Estimates, from a fitted model

Each compound, then its ML-estimated elastic stiffness constant C44 [GPa]
Y1.94ZrS0.06 = 26.4
LiCdBr3 = 8.9
Pr2Zr2S7 = 43.8
Zn7Se6 = 37.4
VCoNi = 126
NaCaF3 = 27.1
Ni0.99Zn0.01 = 128
CoCu3 = 86
Sc0.06Y0.94 = 24.8
Ti1.97Al1.03O4 = 87
Hg0.99Mn0.01Te = 21.1
MnAg3 = 57
YTe12 = 13.7
Mo3In7 = 56
Mg0.6Sc0.4 = 35.5
DyO6 = 14.2
TaTi2Ir6 = 170
TaTl3Zn2Se6 = 13.2
Cs3N60 = 1.49
CaBrCl = 8.4
Mg0.5Fe0.5O = 82
SbO2F = 70
Sr2.99Mg0.01Fe1.96Al0.04Si3O12 = 64
ScAsO4 = 78
EuAgS2 = 19.6
Ta3Si = 100
Cs3Ga3As4 = 12.1
InSn3As3 = 31.4
Sr2Al3Mg4Sb7 = 22.6
Fe2O = 31.8
KCdP3O9 = 28.4
GaSbAs2 = 28.9